Estimates, from a fitted model

# ML-estimated energy gap [eV]; ML-estimated formation enthalpy [eV per atom]; ML-estimated shear modulus [GPa]; ML-estimated thermal conductivity [W m⁻¹ K⁻¹]; ML-estimated highest optical phonon frequency [cm⁻¹]
tetragonal copper gallium indium selenide CuGa0.91In0.09Se2 (space group I-42d), 1.60 -0.57 29 4.1 257
lithium zinc tin oxide Li2Zn3Sn2O8, 3.61 -1.96 58 4.5 674
Ag6Cd3Sb4S12, 2.05 -0.33 12 0.37 346
Cd3As1.09P0.91, 0.19 -0.19 24 1.8 276
CeTe3W, 0.07 -0.83 27 1.2 211
rhombohedral potassium thulium selenide KTmSe2 (space group R-3m), 3.23 -1.98 26 3.0 189
Cu0.12Ag1.88TeS3, 1.68 -0.10 10 0.46 369
Ca3Bi0.99Sb0.01N, 0.96 -1.17 50 2.5 311
InGe5O8, 3.43 -1.67 33 2.7 809
In0.53Ga0.37Al0.1As0.9P0.1, 1.07 -0.37 35 4.1 379
La(DyO2)3, 5.09 -3.85 63 3.3 605
Zn1.007Te0.945Sb0.047As0.002, 2.07 -0.58 23 6.9 190
Cs2CeAg3Te4, 1.26 -0.97 12 0.48 173
calcium neodymium bismuth oxide Ca2NdBiO6, 2.72 -2.70 61 2.1 637
zinc strontium gallium oxide Zn0.14Sr0.86Ga2O4, 4.55 -2.53 43 3.1 829
barium zinc sulfide BaZnS2, 3.40 -1.73 29 1.4 345